Estimated by a model fitted to DFT

Within ML-r2SCAN+rVV10, P63/mmc Mg(0001) on P63mc CdS(0001)B (remark: this method failed a lab check: work of separation) is found to have a W_sep of 1.06 J/m².
Within ML-r2SCAN+rVV10, P63/mmc Ti3SiC2(0001) on P6/mmm HfB2(10-11) is found to have a W_sep of 4.18 J/m².
a PtGe (001)/HfSiO4 (110) stack was studied in ML-r2SCAN+rVV10 (remark: this method failed a lab check: work of separation), where its W_sep equals 0.54 J/m².
a LuPd (111)/ScTe (10-10) stack was studied in ML-r2SCAN+rVV10, where its W_sep equals 1.08 J/m².
Within ML-r2SCAN+rVV10, Pm-3m YZn(110) on Pm-3m CoGa(111) is found to have a W_sep of 3.68 J/m².
a Rb2S (111)/Si (100) stack was studied in ML-r2SCAN+rVV10, where its W_sep equals 0.63 J/m².
Within ML-r2SCAN+rVV10, a TiPtGe (110)/LaCuOSe (100) stack is found to have a W_sep of 1.66 J/m².
Within ML-r2SCAN+rVV10, a ScGe2 (010)/Al (110) stack is found to have a W_sep of 2.15 J/m².
Within ML-r2SCAN+rVV10, a Pb (110)/PtSi (011) stack is found to have a W_sep of 1.37 J/m².
Within ML-r2SCAN+rVV10, R-3m Bi(0001) on I4/mmm NbPd3(001) is found to have a W_sep of 1.5 J/m².
C2/m NbTe2(10-1) on P4/nmm BiOF(001) was studied in ML-r2SCAN+rVV10 (remark: this method failed a lab check: work of separation), where its W_sep equals 0.21 J/m².
an AuZn (110)/Mo (111) stack was studied in ML-r2SCAN+rVV10, where its W_sep equals 3.47 J/m².
Pm-3n W(110) on R-3c GaF3(10-14) was studied in ML-r2SCAN+rVV10 (remark: this method failed a lab check: work of separation), where its W_sep equals 2.08 J/m².
a Ni2Si (001)/CaZnF4 (001) stack was studied in ML-r2SCAN+rVV10 (remark: this method failed a lab check: work of separation), where its W_sep equals 0.64 J/m².
a Pd4Se (001)/CdCN2 (01-12) stack was studied in ML-r2SCAN+rVV10 (remark: this method failed a lab check: work of separation), where its W_sep equals 1.29 J/m².
Within ML-r2SCAN+rVV10, a Zr2Ni (211)/Al (110) stack is found to have a W_sep of 3.51 J/m².
Within ML-r2SCAN+rVV10, Au (111)/tetragonal zirconia-structured ZrO2 (101) (remark: this method failed a lab check: a work of adhesion's change between two substrates) is found to have a W_sep of 0.65 J/m².
Within ML-r2SCAN+rVV10, a B13C2 (01-15)/cubic ZnS (110) stack (remark: this method failed a lab check: work of separation) is found to have a W_sep of 1.47 J/m².
a V3B2 (100)/Cu3Au (110) stack was studied in ML-r2SCAN+rVV10, where its W_sep equals 4.15 J/m².
a Co2B (101)/Ag (110) stack was studied in ML-r2SCAN+rVV10, where its W_sep equals 2.44 J/m².
a TiB2 (10-11)/LaZn (110) stack was studied in ML-r2SCAN+rVV10, where its W_sep equals 2.68 J/m².
Within ML-r2SCAN+rVV10, Nb (110)/Zr-terminated SrZrO3 (010) (remark: this method failed a lab check: a work of adhesion's change between two substrates) is found to have a W_sep of 1.83 J/m².
Within ML-r2SCAN+rVV10, Pm-3m NbIr3(100) on I4/mcm Hf2Si(211) is found to have a W_sep of 5.68 J/m².
Within ML-r2SCAN+rVV10, Cmcm Y3Ge4(001) on R-3c IrF3(01-12) (remark: this method failed a lab check: work of separation) is found to have a W_sep of 2.48 J/m².